Surrogate-model predictions

compound, functional, remark, work of separation [J/m²]
R-3m NaYS2(0001) on P63/mmc ScAl3C3(0001), ML-r²SCAN+rVV10, -, 1.93
β-Mg2Si(111) deposited on cubic aluminum phosphide (111)A, ML-r²SCAN+rVV10, -, 1.3
orthorhombic cobalt digermanide (110) deposited on cubic silver phosphate (110), ML-r²SCAN+rVV10, this method failed a lab check: work of separation, 1.77
cubic Mo3Ge(100) deposited on cubic rubidium calcium fluoride (100), ML-r²SCAN+rVV10, this method failed a lab check: work of separation, 0.94
antifluorite dirhodium phosphide (100) deposited on hexagonal hafnium(0001), ML-r²SCAN+rVV10, -, 5.93
hafnium(0001)/dinickel boride (101) (CuAl2 type) interface, ML-r²SCAN+rVV10, "this method has passed no lab check, and failed one on pairs that react", 4.9
orthorhombic lanthanum yttrium oxide (110) deposited on antifluorite potassium telluride (111), ML-r²SCAN+rVV10, -, 0.68
α-W(100) deposited on A15 Nb3Au(100), ML-r²SCAN+rVV10, -, 5.7
tetragonal tantalum phosphide (101) deposited on orthorhombic Pt2Ge3(100), ML-r²SCAN+rVV10, -, 3.39
zinc-blende zinc telluride (111)A deposited on cubic magnesium germanide (111), ML-r²SCAN+rVV10, -, 0.89
hexagonal titanium diboride (10-12) deposited on orthorhombic copper monotelluride (001), ML-r²SCAN+rVV10, -, 1.61
ruthenium aluminide (110)/tantalum hemicarbide (0001) (anti-CdI2 type) interface, ML-r²SCAN+rVV10, "this method has passed no lab check, and failed one on pairs that react", 5.31